A fitted model's guesses for known or invented materials (not simulated directly):

Formula  Method  Remark  Separation work [J/m²]
Ta(110)/TaSi2(11−21) (C40 type) stack  ML-r²SCAN+rVV10  this method failed a lab check  4.53
Ni(001)/V-terminated SrVO3(001) (cubic perovskite type) stack  ML-r²SCAN+rVV10  this method failed a lab check  2.31
Rh(001)/MoSi2(110) (molybdenum disilicide type) stack  ML-r²SCAN+rVV10  this method failed a lab check  5.30
Cu(111)/NbSi2(11−21) (C40 type) stack  ML-r²SCAN+rVV10  this method failed a lab check  3.20
TiN(001)/Mo-terminated MoB2(0001) (rhombohedral MoB2 type) stack  ML-r²SCAN+rVV10  this method failed a lab check  2.98
W(110) on Na2O(111) (antifluorite structure)  ML-r²SCAN+rVV10  this method failed a lab check  0.61
Ga(010)/CaO(001) (rock salt type) stack  ML-r²SCAN+rVV10  this method failed a lab check  0.66
Mg(0001)/RuB2(110) (ruthenium diboride type) stack  ML-r²SCAN+rVV10  this method failed a lab check  2.62
Al(111)/SiO2(110) (rutile structure) stack  ML-r²SCAN+rVV10  this method failed a lab check  0.88
Ir(001) on MoB(112) (α-MoB structure)  ML-r²SCAN+rVV10  this method failed a lab check  5.35
Ru(0001)/NiSi2(110) (fluorite type) stack  ML-r²SCAN+rVV10  this method failed a lab check  4.47
Au(001)/Ca-terminated CaTiO3(010) (orthorhombic perovskite type) stack  ML-r²SCAN+rVV10  this method failed a lab check  0.85
TiN(001) on SrVO3(110) (cubic perovskite structure)  ML-r²SCAN+rVV10  this method failed a lab check  1.29
RuAl(110)/Al2O3(01−12) (corundum structure) stack  ML-r²SCAN+rVV10  this method failed a lab check  1.48
La(001)/ZrN(001) (rock salt type) stack  ML-r²SCAN+rVV10  this method failed a lab check  1.84
TiAl(101)/SiO2(0001) (quartz structure) stack  ML-r²SCAN+rVV10  this method failed a lab check  0.23
CuPd(110) on Al-ended V2AlC(0001) (211 MAX structure)  ML-r²SCAN+rVV10  this method failed a lab check  3.98
Pt(111) on LiCl(001) (rock salt structure)  ML-r²SCAN+rVV10  this method failed a lab check  0.51
Al(001)/SrF2(110) (fluorite type) stack  ML-r²SCAN+rVV10  this method failed a lab check  0.46
Cu(111)/Nb-terminated NbB2(0001) (aluminium diboride type) stack  ML-r²SCAN+rVV10  this method failed a lab check  4.31
Cu(111)/SiO2(001) (α-cristobalite structure) stack  ML-r²SCAN+rVV10  this method failed a lab check  1.62
Zn(0001) on V2C(110) (ζ-Fe2N structure)  ML-r²SCAN+rVV10  this method failed a lab check  3.11
CuZn(110)/PtCoO2(01−12) (delafossite type) stack  ML-r²SCAN+rVV10  this method failed a lab check  2.13
CuAu(101)/RuO2(110) (rutile type) stack  ML-r²SCAN+rVV10  this method failed a lab check  1.58